Provenance: each value below was estimated by a machine-learned model emulating the named method, and none was calculated or measured. Some random noise has been added.

Estimated work of separation (relaxed, with the impurity staying on whichever surface gives the lower energy) for Au (111) on Mo-ended A15-type Mo₃Si (001) with S at 6.3 atoms per nm² trapped beneath the film (remark: this method has passed no lab check, and failed one on pairs that react) (ML-r2SCAN+rVV10): 0.7 J m⁻².
The ML-r2SCAN meta-GGA result for the interface segregation energy of an extra Zr atom between lattice sites at the junction of Rh and Ge (110) (remark: an idealized interface) is -3.0 eV.
Evaluating the association energy (energy released on pairing, with all species neutral) for substitutional C on the Se site and a single Ag atom replacing Mo on neighbouring sites in ML MoSe₂ with ML-HSE06 hybrid DFT gives 0.77 eV.
When RuAl (110) on W-ended tungsten carbide-type WC (0001) with S at 0.29 monolayer coverage where the two meet (remark: not checked against measurements) is treated with ML-r2SCAN meta-GGA, the work of separation (relaxed, with the impurity staying on whichever surface gives the lower energy) is 1.4 J m⁻².
Modelling the (Ba_Si + B_i) complex in zinc blende SiGe (atomically ordered alloy) with ML-HSE06 hybrid DFT, one finds that the E_bind (neutral defects, positive = bound) is 2.6 eV.
If ML-r2SCAN meta-GGA is used for Pd (001)/rutile-type IrO₂ (110) with C at 0.62 monolayer coverage between film and substrate (remark: not checked against measurements), the resulting impurity-modified work of separation is about 1.6 J m⁻².
For the tellurium-scandium pair (Te_N–Sc_i) in beta-Si3N4, the E_b (positive if bound) for neutral pair from neutral constituents expected from ML-HSE06 hybrid DFT is -0.1 eV.
For an interface between IrSi and Si (110) containing an interstitial Co atom (remark: an idealized interface), the ML-r2SCAN meta-GGA dopant segregation energy is -1.62 eV.
We consider a film of Pt₃Sn (111) on S-ended 211 MAX-type Ti₂SC (0001) with 0.38 ML of Cl at the interface (remark: this method has passed no lab check, and failed one on pairs that react), for which the ML-r2SCAN+rVV10 relaxed separation work (lower of the values for leaving the impurity on the film or on the substrate) is about 0.4 J m⁻².
ML-HSE06 hybrid DFT puts the binding energy of the complex for neutral pair from neutral constituents (isolated defects minus complex) for the Ge-P pair (Ge_In–P_O) in bixbyite indium oxide (No. 206) at 1.17 eV.
Method: ML-HSE06 hybrid DFT; property: association energy for neutral defects (isolated defects minus complex); structure: a Cl–Zn defect pair (Cl_i–Zn_Ge) in Ge; value: about 1.1 eV.
Within the ML-r2SCAN meta-GGA approximation, the minimum segregation energy (interface minus semiconductor interior, at the most favourable site) for a single Sc interstitial at the plane of contact between Nb₃Pt and Si (110) (remark: an idealized interface) takes the value -2.06 eV.
The cluster binding energy (isolated neutral vacancy and dopants minus the neutral cluster) for a vacancy decorated with four N on adjacent substitutional sites in diamond-cubic Ge, according to ML-HSE06 hybrid DFT, is 7.4 eV.
Checked the ML-HSE06 hybrid DFT complex binding energy for neutral defects (energy cost of separating the pair) for the (H_Ge–C_Ge) defect complex in diamond-cubic Ge and got 0.2 eV.
Going by ML-r2SCAN+rVV10, the impurity-modified work of separation for the Pt (111)/spinel-type MgGa₂O₄ (001) interface after the addition of 4.3 atoms of O per square nanometre (remark: this method failed a lab check: a work of adhesion's change between two substrates) should be 0.82 J m⁻².
Question: For the amorphous HfO₂/Si₃Ge (001) heterointerface hosting Mg occupying one Si site (remark: an idealized interface; a learned potential made the glass), what is the segregation energy (final minus initial energy as the dopant leaves the semiconductor interior for the best interface site) in ML-r2SCAN meta-GGA? Answer: about -1.5 eV.
The interfacial segregation energy obtained with ML-r2SCAN meta-GGA for an interstitial Ta atom at the SiGe (110) face beneath a layer of NiSi (remark: an idealized interface) is about -2.7 eV.
Property: work of separation; system: the Sb (0001)-on-wurtzite-type AlN (112̄0) interface carrying O impurities at 7.5e14 cm⁻² (remark: this method failed its lab check); ML-r2SCAN+rVV10 value: 0.8 J m⁻².
